These calculated values have been blurred a little, so none is exact.

Turning to the Nb(110)/monolayer PdSe2 junction (remark: the sheet didn't stay whole), the approximate r2SCAN+rVV10 unrelaxed work of separation amounts to 5.48 J/m².
Within the approximate DFT (r2SCAN) approximation, the unrelaxed work of separation for BiLa on amorphous Al2O3 (remark: a learned potential made the glass) takes the value 1.6 J/m².
For a system consisting of the ZrC(100)/monolayer MoS2 junction, the approximate r2SCAN+rVV10 unrelaxed work of separation is about 0.48 J/m².
For the Al(100)/monolayer PdSe2 junction (remark: the sheet didn't stay whole), the unrelaxed work of separation at the approximate r2SCAN+rVV10 level of theory is 3.3 J/m².
Note on a largely disordered Ni3Zr electrode on HfO2 (remark: a learned potential made the glass): unrelaxed work of separation with approximate DFT (r2SCAN) is 2.8 J/m².
With exchange and correlation described by approximate DFT (r2SCAN), the unrelaxed work of separation for an Ir3Hf electrode on SiO2 (remark: a learned potential made the glass) is about 1.59 J/m².
Next is the Cr(110)/monolayer α-In2Se3 (tetrahedral In down) junction (remark: the sheet didn't stay whole), where approximate r2SCAN+rVV10 puts the unrelaxed work of separation at about 5.08 J/m².
For a Zn3Hf electrode on HfO2 (remark: a learned potential made the glass), the unrelaxed work of separation expected from approximate DFT (r2SCAN) is about 1.5 J/m².
The table lists the approximate DFT (r2SCAN) unrelaxed work of separation for a Nb3Tl electrode on SiO2 (remark: a learned potential made the glass) as 0.7 J/m².
Here the unrelaxed work of separation for a Pt3Mn electrode on SiO2 (remark: a learned potential made the glass) is given by approximate DFT (r2SCAN) as 0.69 J/m².
